Properties predicted by machine learning for materials that may not exist (not simulated directly).

crystal  method  remark  electron barrier [eV]
Rh3Se8 on 3C-SiC(001)  ML-r²SCAN with HSE06 band edges  this method failed a lab check  0.13
RuZn3 contact on F-terminated diamond(110)  ML-r²SCAN with HSE06 band edges  this method failed a lab check  0.85
PtIn2 on AlN(000-1)  ML-r²SCAN with HSE06 band edges  this method failed a lab check  3.47
Nb4N5 on SiGe(001)  ML-r²SCAN with HSE06 band edges  this method failed a lab check  0.84
VPd2 contact on CdS(10-10)  ML-r²SCAN with HSE06 band edges  this method failed a lab check  0.21
TiIr3 contact on AlGaAs2(001)  ML-r²SCAN with HSE06 band edges  this method failed a lab check  0.86
NbPt2 contact on Si(001)  ML-r²SCAN with HSE06 band edges  this method failed a lab check  0.64
ZrFe2 on Si(001)  ML-r²SCAN with HSE06 band edges  this method failed a lab check  0.35
Ca contact on ZnO(000-1)  ML-r²SCAN with HSE06 band edges  this method failed a lab check  -0.17
Zn contact on N-terminated diamond(001)  ML-r²SCAN with HSE06 band edges  this method failed a lab check  3.29
La3Sn7 contact on ZnSe(001)  ML-r²SCAN with HSE06 band edges  this method failed a lab check  0.53
Tl contact on 6H-SiC(000-1)  ML-r²SCAN with HSE06 band edges  this method failed a lab check  2.14